## NdSF (No. 129), (1 1 0) surface plane
ML-r²SCAN results
remark: 4f levels left out
estimated surface band gap: 1.61 eV

## Sr2SSe (R-3m), (21-34) surface
ML-r2SCAN+rVV10 results
estimated surface band gap: 2.46 eV

## Li$_{4}$SO$_{5}$ (No. 15), (0 0 1) surface plane
ML-r²SCAN results
estimated surface band gap: 5.18 eV

## Rb$_{8}$PbSe$_{6}$O$_{24}$ (No. 12), (1 1 0) surface plane
ML-r²SCAN results
estimated surface band gap: 3.06 eV

## AgZnPS$_{4}$ (No. 82), (1 1 0) surface plane
ML-r²SCAN results
estimated surface band gap: 2.33 eV

## Mg$_{5}$ZnO$_{6}$ (No. 12), (1 1 1) surface plane
ML-r²SCAN results
estimated surface band gap: 3.29 eV

## GaAcS3 (Pnma), (111) surface
ML-r2SCAN+rVV10 results
estimated surface band gap: 1.52 eV

## Co(C$_{4}$H$_{6}$N$_{8}$)(N$_{3}$)$_{2}$ (No. 2), (0 1 $\bar{1}$) surface plane
ML-r2SCAN+rVV10 results
estimated surface band gap: 1.25 eV

## PbSiSe4 (Cmm2), (010) surface
ML-r2SCAN+rVV10 results
estimated surface band gap: 0.56 eV

## Sr$_{2}$ZnO$_{3}$ (No. 164), (21$\bar{3}$2) surface plane
ML-r²SCAN results
estimated surface band gap: 2.30 eV

## ZnPdO$_{3}$ (No. 20), (0 1 0) surface plane
ML-r²SCAN results
estimated surface band gap: 0.72 eV

## HBa$_{3}$Ru$_{2}$O$_{9}$ (No. 63), (0 1 1) surface plane
ML-r²SCAN results
estimated surface band gap: 0.09 eV